Surrogate-model predictions

formula & space group & case & functional & result \\
\hline
HZO (HfZrO$_4$) & Pc, monoclinic & (O$_{\mathrm{Hf}}$ + S$_{\mathrm{O}}$) complex, ordered alloy & estimated DFT-HSE06 & binding energy (positive if they attract) (O_Hf(0) + S_O(+4) → O_Hf–S_O(+4)) 3.72 eV \\
zircon (ZrSiO$_4$) & - & (Hf$_{\mathrm{Si}}$ + In$_{\mathrm{Zr}}$) complex & ML-DFT-HSE06 & binding energy (positive if they attract) (Hf_Si(+1) + In_Zr(0) → Hf_Si–In_Zr(+1)) 0.36 eV \\
germanium (Ge) & - & (Te$_{\mathrm{Ge}}$ + V$_{\mathrm{Ge}}$) complex & estimated DFT-HSE06 & binding energy (positive if they attract) (between neutral defects) 3.06 eV \\
silicon (Si) & - & (Pd$_{\mathrm{Si}}$ + Mn$_{\mathrm{i}}$) complex & estimated DFT-HSE06 & binding energy (positive if they attract) (Pd_Si(-1) + Mn_i(+1) → Pd_Si–Mn_i(0)) 1.46 eV \\
hexagonal lanthanum oxide & - & (Ga$_{\mathrm{La}}$ + Zn$_{\mathrm{La}}$) complex & ML-predicted DFT-HSE06 & binding energy (positive if they attract) (Ga_La(+1) + Zn_La(+1) → Ga_La–Zn_La(+2)) 0.5 eV \\
diamond (carbon) & - & (In$_{\mathrm{C}}$ + V$_{\mathrm{C}}$) complex & ML-DFT-HSE06 & binding energy (positive if they attract) (In_C(-1) + v_C(0) → In_C–v_C(-1)) 9.37 eV \\
monoclinic HfO2 & P21/c & Al on Hf's site next to Si on O's site & ML-estimated DFT-HSE06 & binding energy (positive if they attract) (Fermi level at the conduction band's bottom) 0.47 eV \\
zinc-blende GaAs & F-43m & interstitial F next to interstitial K & estimated DFT-HSE06 & binding energy (positive if they attract) (Fermi level at the conduction band's bottom) 0.56 eV \\
zinc oxide (ZnO) & - & (Cu$_{\mathrm{Zn}}$ + F$_{\mathrm{i}}$) complex & estimated DFT-HSE06 & binding energy (positive if they attract) (Cu_Zn(0) + F_i(0) → Cu_Zn–F_i(0)) 0.49 eV \\
zinc telluride (ZnTe) & - & (S$_{\mathrm{Te}}$ + H$_{\mathrm{i}}$) complex & estimated DFT-HSE06 & binding energy (positive if they attract) (Fermi level at the valence band's top) 0.65 eV \\
tetragonal tin monoxide & - & (Ga$_{\mathrm{Sn}}$ + W$_{\mathrm{Sn}}$) complex & ML-predicted DFT-HSE06 & binding energy (positive if they attract) (between neutral defects) 0.74 eV \\
gallium antimonide (GaSb) & - & (C$_{\mathrm{Sb}}$ + Cr$_{\mathrm{i}}$) complex & surrogate DFT-HSE06 & binding energy (positive if they attract) (Fermi level at mid-gap) 0.51 eV \\
anatase TiO2 & I41/amd & Na on Ti's site next to a vacancy of Ti & ML-DFT-HSE06 & binding energy (positive if they attract) (Na_Ti(-3) + v_Ti(-4) → Na_Ti–v_Ti(-7)) -0.76 eV \\
aluminum nitride (AlN) & - & (Zn$_{\mathrm{Al}}$ + Zn$_{\mathrm{Al}}$) complex & surrogate DFT-HSE06 & binding energy (positive if they attract) (Zn_Al(0) + Zn_Al(0) → Zn_Al–Zn_Al(0)) 0.17 eV \\
4H-silicon carbide & - & (Al$_{\mathrm{C}}$ + In$_{\mathrm{C}}$) complex & ML-estimated DFT-HSE06 & binding energy (positive if they attract) (Al_C(+1) + In_C(+1) → Al_C–In_C(+2)) 1.28 eV \\
zinc-blende SiGe & F-43m & As on Si's site next to interstitial Li, an ordered alloy & ML-DFT-HSE06 & binding energy (positive if they attract) (Fermi level at the valence band's top) -0.35 eV \\
boron nitride (BN) & F-43m, cubic & (Ag$_{\mathrm{B}}$ + Sn$_{\mathrm{B}}$) complex & surrogate DFT-HSE06 & binding energy (positive if they attract) (Fermi level at mid-gap) 1.24 eV \\
α-quartz SiO2 & P3221 & I on O's site next to Nb on Si's site & surrogate DFT-HSE06 & binding energy (positive if they attract) (I_O(0) + Nb_Si(-1) → I_O–Nb_Si(-1)) 1.6 eV \\
gallium nitride (GaN) & - & (Mn$_{\mathrm{Ga}}$ + Cl$_{\mathrm{i}}$) complex & ML-predicted DFT-HSE06 & binding energy (positive if they attract) (Mn_Ga(0) + Cl_i(+1) → Mn_Ga–Cl_i(+1)) 1 eV \\
zinc-blende ZnS & F-43m & Ca on Zn's site next to Sr on Zn's site & surrogate DFT-HSE06 & binding energy (positive if they attract) (between neutral defects) -0.07 eV \\
alpha-alumina & - & (Ge$_{\mathrm{Al}}$ + Sn$_{\mathrm{Al}}$) complex & surrogate DFT-HSE06 & binding energy (positive if they attract) (Fermi level at the conduction band's bottom) -0.19 eV \\
rutile SnO2 & P42/mnm & Ge on Sn's site next to Zn on Sn's site & ML-DFT-HSE06 & binding energy (positive if they attract) (Ge_Sn(0) + Zn_Sn(-2) → Ge_Sn–Zn_Sn(-2)) 0.14 eV \\
cubic yttrium oxide & Ia-3, cubic & (Cd$_{\mathrm{Y}}$ + N$_{\mathrm{O}}$) complex & surrogate DFT-HSE06 & binding energy (positive if they attract) (Cd_Y(0) + N_O(+4) → Cd_Y–N_O(+4)) 1.7 eV \\
cubic scandium oxide & - & (F$_{\mathrm{O}}$ + Ni$_{\mathrm{Sc}}$) complex & surrogate DFT-HSE06 & binding energy (positive if they attract) (F_O(0) + Ni_Sc(-2) → F_O–Ni_Sc(-2)) 1.26 eV \\
Si2N2O & Cmc21 & C on O's site next to interstitial H & ML-DFT-HSE06 & binding energy (positive if they attract) (C_O(-1) + H_i(+1) → C_O–H_i(0)) 2.71 eV \\
m-zirconia & - & (Si$_{\mathrm{O}}$ + Si$_{\mathrm{Zr}}$) complex & estimated DFT-HSE06 & binding energy (positive if they attract) (Si_O(+4) + Si_Zr(0) → Si_O–Si_Zr(+4)) 3.01 eV \\
monoclinic gallium oxide & - & (Mo$_{\mathrm{Ga}}$ + H$_{\mathrm{i}}$) complex & ML-estimated DFT-HSE06 & binding energy (positive if they attract) (Fermi level at the conduction band's bottom) 0.1 eV \\
rhombohedral perovskite lanthanum aluminate & - & (Ga$_{\mathrm{La}}$ + Hf$_{\mathrm{Al}}$) complex & surrogate DFT-HSE06 & binding energy (positive if they attract) (Ga_La(-2) + Hf_Al(+1) → Ga_La–Hf_Al(-1)) 0.7 eV \\
argutite (germanium dioxide) & - & (Cu$_{\mathrm{i}}$ + Mn$_{\mathrm{i}}$) complex & estimated DFT-HSE06 & binding energy (positive if they attract) (Cu_i(+1) + Mn_i(0) → Cu_i–Mn_i(+1)) 0.8 eV \\
2H-tungsten disulfide & P6$_3$/mmc, hexagonal & (Ge$_{\mathrm{W}}$ + Nb$_{\mathrm{W}}$) complex & ML-estimated DFT-HSE06 & binding energy (positive if they attract) (between neutral defects) -0.09 eV \\
gallium phosphide (GaP) & - & (V$_{\mathrm{P}}$ + Li$_{\mathrm{i}}$) complex & estimated DFT-HSE06 & binding energy (positive if they attract) (v_P(+1) + Li_i(+1) → v_P–Li_i(+2)) 0.15 eV \\
IGZO (InGaZnO$_4$) & P2/m, monoclinic & (Mg$_{\mathrm{In}}$ + Sc$_{\mathrm{In}}$) complex, ordered alloy & ML-DFT-HSE06 & binding energy (positive if they attract) (Fermi level at the conduction band's bottom) 0.03 eV \\